Machine-learning estimates, not calculations

formula, symmetry, system, functional, remark, result
hafnon (HfSiO4), -, N on O's site next to Sc on Hf's site, ML-estimated HSE06, shallow levels aren't counted, +3/+1 charge-state transition energy above the VBM 1.38 eV
diamond cubic elemental silicon, No. 227, interstitial Co next to interstitial vanadium, ML-HSE06 hybrid DFT, shallow levels aren't counted, transition level above valence band (+1/0) 0.75 eV
wurtzite ZnO, -, complex of C substituting for O and interstitial Ni, estimated HSE06, shallow levels aren't counted, transition level above valence band (+2/+1) 0.87 eV
bulk hexagonal BN, -, Hf on B's site next to Si on B's site, estimated HSE06, shallow levels aren't counted, transition level above valence band (+2/+1) 2.33 eV
monoclinic HfO2, P21/c, Cu_Hf-N_i pair, ML-predicted HSE06, shallow levels aren't counted, ε(-3/-4) − E_V 3.82 eV
corundum (Al2O3), -, substitutional Na on the Al site adjacent to interstitial Cu, ML-estimated HSE06, shallow levels aren't counted, ε(0/-1) referenced to the valence band edge 3.68 eV
alpha-quartz SiO2, P3221, F_O-Te_O pair, surrogate HSE06, shallow levels aren't counted, transition level above valence band (+2/+1) 0.81 eV
cubic GaAs, -, nearest-neighbor pair of an As_i interstitial and hafnium in place of one gallium atom, ML-estimated HSE06, shallow levels aren't counted, transition level above valence band (+1/0) 0.45 eV
"crystalline InGaZnO4, with Ga and Zn ordered in rows", -, 1NN complex of a single In vacancy with Fe at an interstitial site, ML-predicted HSE06, shallow levels aren't counted, "0/-1 level, VBM-referenced 1.58 eV"
"Hf0.5Zr0.5O2 in hafnia's polar orthorhombic form, with Hf and Zr in alternate (001) planes", -, nearest-neighbor pair of a vacancy on the Zr site and a La atom occupying a Hf site, surrogate HSE06, shallow levels aren't counted, transition level for -1/-2 relative to the VBM 1.87 eV
bixbyite In2O3, -, F_i-O_i complex, surrogate HSE06, shallow levels aren't counted, ε(0/-1) referenced to the valence band edge 1.52 eV
anatase TiO2, I41/amd, Si on O's site next to interstitial K, surrogate HSE06, shallow levels aren't counted, transition level above valence band (+7/+5) 2.21 eV
fluorite CaF2, -, Se-on-F substitution paired with Te substituting for F at nearest-neighbour distance, ML-HSE06, shallow levels aren't counted, thermodynamic charge transition level (-1/-2) from the valence band 5.34 eV
cubic BAs, F-43m, V_As defect and P on the B sublattice side by side, estimated HSE06, shallow levels aren't counted, energy of the +1/0 transition above the valence band top 1.01 eV
monoclinic ZrO2, -, one C atom in place of a host Zr atom and one F atom in place of a host O atom on neighbouring sites, ML-estimated HSE06, shallow levels aren't counted, ε(+3/+2) above the valence band maximum 0.32 eV
cubic Sc2O3, Ia-3, nearest-neighbor pair of an oxygen interstitial and a missing scandium atom, estimated HSE06, shallow levels aren't counted, (+1/0) level measured from the valence band maximum 1.45 eV
4H-SiC, P63mc, "extra, interstitial carbon atom next to a lithium interstitial", ML-HSE06, shallow levels aren't counted, transition level for +3/+2 relative to the VBM 0.21 eV
cubic Y2O3, Ia-3, Mg on Y's site next to interstitial O, ML-predicted HSE06, shallow levels aren't counted, ε(-1/-3) above the valence band maximum 2.48 eV
wurtzite GaN, -, interstitial Be next to Ga on the N sublattice, ML-HSE06, shallow levels aren't counted, ε(+4/+3) referenced to the valence band edge 0.47 eV
ZnTe, F-43m, O substituting for Te in the first coordination shell of an extra Mn atom between lattice sites, ML-predicted HSE06, shallow levels aren't counted, +1/0 thermodynamic level (from VBM) 1.54 eV
β-Si3N4, -, Si_N-Te_N complex, surrogate HSE06, shallow levels aren't counted, location of ε(+2/0) above the valence band edge 2.7 eV
orthorhombic Si2N2O, -, Sb substituting for Si adjacent to the Al-on-Si substitution, estimated HSE06, shallow levels aren't counted, (+1/0) level measured from the valence band maximum 0.23 eV
β-Ga2O3, -, complex of a vacancy on the O sublattice and one F atom in an interstitial position at nearest-neighbour separation, estimated HSE06, shallow levels aren't counted, energy of the +1/-1 transition above the valence band top 3.46 eV
diamond-cubic Ge, Fd-3m, "Cl_i interstitial next to an extra, interstitial lithium atom", surrogate HSE06, shallow levels aren't counted, "+1/0 level, VBM-referenced 0.59 eV"
wurtzite AlN, -, As_Al-Li_Al complex, ML-predicted HSE06, shallow levels aren't counted, 0/-2 ionization level above the VBM 4.16 eV